Estimates for ideal, clean interfaces

R-3c CaCO3(0001) covered by Pnma SrCaSn(001) / estimated r2SCAN+rVV10 / work of separation 1.19 J/m^2